Estimates, from a fitted model

For each compound: ML-estimated bulk modulus B [GPa]; ML-estimated formation enthalpy [eV/atom]; ML-estimated thermal conductivity [W/(cm K)]; ML-estimated volume per atom [Å³ per atom]
Rh5Si3, 222, -0.79, 0.110, 13.13
Li1.9H0.1MgN2O6, 40.2, -1.38, 0.0237, 10.36
FePbO3, 133, -1.41, 0.0403, 11.98
Ga1.64Fe0.36O3, 198, -2.12, 0.077, 10.56
O12W3Y2, 45.3, -2.76, 0.0281, 16.74
Al0.32Fe0.68O2H, 157, -1.81, 0.058, 8.47
Cs9Na3Al2Sb6, 16.6, -0.58, 0.00440, 40.3
Ba6CuP3HO15, 69, -2.90, 0.0197, 15.41